Machine-learning estimates, not calculations

Compound; Theory; Remark; Interfacial work of separation [J/m2]
Rb2PtS2(011) (Immm) on top of Al2O3(100) (C2/m); ML-predicted r2SCAN+rVV10; -; 0.35
SnTe(110) (Fm-3m) on top of HfGeO4(112) (I41/a); ML-predicted r2SCAN+rVV10; -; 0.72
Co2Al9(101) (P21/c) on top of NaRhO2(0001) (R-3m); ML-predicted r2SCAN+rVV10; this method failed a lab check: work of separation; 1.31
V6Si5(011) (Ibam) on top of MnPd(110) (P4/mmm); ML-predicted r2SCAN+rVV10; -; 3.42
Pd(100) (Fm-3m) on top of PdTe2(0001) (P-3m1); ML-predicted r2SCAN+rVV10; -; 2.48
SrS2(112) (I4/mcm) on top of Bi2O2Se(103) (I4/mmm); ML-predicted r2SCAN+rVV10; -; 0.82
TiW(110) (Fd-3m) [bcc (110)] on top of AuSn4(010) (Ccce); ML-predicted r2SCAN+rVV10; -; 2.89
AgTcO4(101) (I41/a) on top of BiVO4(11-1) (C2/c); ML-predicted r2SCAN+rVV10; -; 0.99
interface between Rh(001) and Pd-terminated PdCoO2(0001); ML-predicted r2SCAN+rVV10; this method has passed no lab check, and failed one on pairs that react; 4.71
Pm-3m LaSn3(111) on R-3m RbHoS2(0001); ML-predicted r2SCAN+rVV10; this method failed a lab check: work of separation; 0.24
Nb3B2(110) (P4/mbm) on top of CaBr2(110) (Pnnm); ML-predicted r2SCAN+rVV10; this method failed a lab check: work of separation; 0.74
NdS(100) (Fm-3m) on top of MgO(100) (Fm-3m); ML-predicted r2SCAN+rVV10; this method failed a lab check: work of separation; 0.71
Pnma CoB(210) on Pm-3m TbMg(100); ML-predicted r2SCAN+rVV10; -; 3.58
LiTl(111) (Pm-3m) on top of Pt(111) (Fm-3m); ML-predicted r2SCAN+rVV10; -; 3.07
Fd-3m LuIr2(111) on Pm-3m YAg(111); ML-predicted r2SCAN+rVV10; -; 4.4
Hf2N2S(0001) (P-3m1) on top of TbVO4(100) (I41/amd); ML-predicted r2SCAN+rVV10; -; 1.25